Surrogate-model predictions

Within ML-estimated r2SCAN+rVV10, P-3m1 SiTe2(0001) on Fm-3m Pt(111) is found to have a work of separation of 2 J/m².

cubic Nb₃Al₂C(100) on top of cubic TaC(100) was studied in ML-estimated r2SCAN+rVV10, where its work of separation equals 3.2 J/m².